Values estimated by a neural network for materials that may not exist (not simulated directly)

* rhombohedral barium titanate (R3m), B dopant on an O site, at the chemical potential limit most favorable to the defect: ML-r2SCAN with HSE06 band edges (remark: further charges may be stable) defect formation energy at the valence band maximum (q = -1) 6.90 eV
* Ca4Al2O7 (P21/c), As on O's site, in the growth that favours it most: ML-r2SCAN with HSE06 band edges (remark: further charges may be stable) defect formation energy at the valence band maximum (q = -1) 5.80 eV
* monoclinic Cu$_{2}$MgSiTeSe$_{3}$ (Cm), Al dopant on a Mg site, at the chemical potential limit most favorable to the defect: ML-r2SCAN with HSE06 band edges (remark: further charges may be stable) defect formation energy at the valence band maximum (q = -1) 3.38 eV
* orthorhombic Ag$_{3}$SbS$_{4}$ (Pmn2$_{1}$), interstitial H, at the chemical potential limit most favorable to the defect: ML-r2SCAN with HSE06 band edges (remark: further charges may be stable) defect formation energy at the valence band maximum (q = -1) 2.33 eV
* monoclinic barium strontium arsenide (Ba$_{2}$Sr$_{3}$As$_{4}$) (P2$_{1}$/c), Te dopant on an As site, at the chemical potential limit most favorable to the defect: ML-r2SCAN+rVV10 with HSE06 band edges (remark: further charges may be stable) defect formation energy at the valence band maximum (q = -1) 1.87 eV
* hexagonal Te$_{2}$Se (P6$_{3}$mc), F dopant on a Se site, at the chemical potential limit most favorable to the defect: ML-r2SCAN+rVV10 with HSE06 band edges (remark: further charges may be stable) defect formation energy at the valence band maximum (q = -1) 1.64 eV
* MgTiO3 (R-3), Ga on O's site, in the growth that favours it most: ML-r2SCAN with HSE06 band edges (remark: further charges may be stable) defect formation energy at the valence band maximum (q = -1) 8.47 eV
* cubic mercury sulfide (F$\bar{4}$3m), La dopant on a Hg site, at the chemical potential limit most favorable to the defect: ML-r2SCAN+rVV10 with HSE06 band edges (remark: further charges may be stable) defect formation energy at the valence band maximum (q = -1) 2.80 eV
* monoclinic gallium indium antimonide (GaIn$_{2}$Sb$_{3}$) (Cc), Ge dopant on a Sb site, at the chemical potential limit most favorable to the defect: ML-r2SCAN+rVV10 with HSE06 band edges (remark: further charges may be stable) defect formation energy at the valence band maximum (q = -1) 0.58 eV
* trigonal zinc cobalt selenide (ZnCoSe$_{2}$) (P3$_{2}$21), Li dopant on a Zn site, at the chemical potential limit most favorable to the defect: ML-r2SCAN+rVV10 with HSE06 band edges (remark: further charges may be stable) defect formation energy at the valence band maximum (q = -1) 1.04 eV
* tetragonal zinc beryllium telluride (Zn$_{3}$BeTe$_{4}$) (I$\bar{4}$2m), Eu dopant on a Zn site, at the chemical potential limit most favorable to the defect: ML-r2SCAN+rVV10 with HSE06 band edges (remark: further charges may be stable) defect formation energy at the valence band maximum (q = -1) 4.12 eV
* orthorhombic lithium cadmium aluminum phosphide (LiCdAlP$_{2}$) (I2$_{1}$2$_{1}$2$_{1}$), Ge dopant on a P site, at the chemical potential limit most favorable to the defect: ML-r2SCAN with HSE06 band edges (remark: further charges may be stable) defect formation energy at the valence band maximum (q = -1) 2.06 eV
* rhombohedral barium zirconium oxide (Ba$_{2}$Zr$_{7}$O$_{16}$) (R$\bar{3}$), interstitial H, at the chemical potential limit most favorable to the defect: ML-r2SCAN with HSE06 band edges (remark: further charges may be stable) defect formation energy at the valence band maximum (q = -1) 5.60 eV
* AgAl3As2Se2 (P-4m2), Mg on Al's site, in the growth that favours it most: ML-r2SCAN with HSE06 band edges (remark: further charges may be stable) defect formation energy at the valence band maximum (q = -1) 1.73 eV
* orthorhombic ordered MgTe$_{0.75}$S$_{0.25}$ (Pmn2$_{1}$), Li dopant on a Mg site, at the chemical potential limit most favorable to the defect: ML-r2SCAN+rVV10 with HSE06 band edges (remark: further charges may be stable) defect formation energy at the valence band maximum (q = -1) 1.94 eV
* CaSiO3 (C2/c), interstitial O, in the growth that favours it most: ML-r2SCAN with HSE06 band edges (remark: further charges may be stable) defect formation energy at the valence band maximum (q = -1) 5.30 eV